# Estimates from a network trained on simulations for real and hypothetical materials (not simulated directly)

Calculations on Ga4Te3SeF4 (P21) with ML-r²SCAN+rVV10 shifted to the HSE06 gap yield an ideal solar cell efficiency for a 0.5 μm thick absorber with direct absorption only of 7 %.
Calculations on ZrMoO5 (zirconium molybdenum oxide) (C2/c) with ML-r²SCAN shifted to the HSE06 gap yield an ideal solar cell efficiency for a 0.5 μm thick absorber with direct absorption only of 0 %.
Calculations on Ac4TlIn3O16 (actinium thallium indium oxide) (Imma) with ML-r²SCAN+U shifted to the HSE06 gap yield an ideal solar cell efficiency for a 0.5 μm thick absorber with direct absorption only of 13 %.
Calculations on C12H12Br3N2Ag (P-1) with ML-r²SCAN+rVV10 shifted to the HSE06 gap yield an ideal solar cell efficiency for a 0.5 μm thick absorber with direct absorption only of 4 %.
With ML-r²SCAN shifted to the HSE06 gap, we obtain for IrOsSiP7 (Pc) an ideal solar cell efficiency for a 0.5 μm thick absorber with direct absorption only of 19 %.
With ML-r²SCAN shifted to the HSE06 gap, we obtain for BaTm2Lu2NiO8 (C2/c) an ideal solar cell efficiency for a 0.5 μm thick absorber with direct absorption only of 0 %.
Calculations on K2LiInSb2 (potassium lithium indium antimonide) (Ibam) with ML-r²SCAN+rVV10 shifted to the HSE06 gap yield an ideal solar cell efficiency for a 0.5 μm thick absorber with direct absorption only of 19 %.
With ML-r²SCAN shifted to the HSE06 gap + spin-orbit coupling, we obtain for K3Rh5Cu2S10 (potassium rhodium copper sulfide) (Pnnm) an ideal solar cell efficiency for a 0.5 μm thick absorber with direct absorption only of 26 %.